crystal & space group & case & functional & surface energy [J/m2] \\
\hline
Y2MnCoSi2 & P21/m & (10-1) surface & ML-r2SCAN & 1.4 \\
CaAg$_{2}$S$_{2}$(101) surface & I4$_{1}$/amd & - & ML-r²SCAN+rVV10 & 0.7 \\